Output of a DFT surrogate for known or invented materials:

We ran ML-r²SCAN on Hf15ZrSi2 in F-43m and found that its rms Fermi velocity is 1.95 ×10⁵ m/s.
We ran ML-r²SCAN on HoCoIn5 in P4/mmm and found that its rms Fermi velocity is 7.10 ×10⁵ m/s.
We ran ML-r²SCAN on Ti2Ni9P in C2/m and found that its rms Fermi velocity is 2.19 ×10⁵ m/s.
We ran ML-r²SCAN on Sc6CrTe2 in P-62m and found that its rms Fermi velocity is 1.81 ×10⁵ m/s.
We ran ML-r²SCAN on VCo5Ni6 in Cmmm and found that its rms Fermi velocity is 3.32 ×10⁵ m/s.
We ran ML-r²SCAN on NbAuMg in P-62m and found that its rms Fermi velocity is 3.10 ×10⁵ m/s.
When NiPt5Se12 in C2/m is calculated with ML-r²SCAN+rVV10, the rms Fermi velocity is 2.70 ×10⁵ m/s.
When Y6Cu4Pd15 in C2/m is calculated with ML-r²SCAN, the rms Fermi velocity is 4.48 ×10⁵ m/s.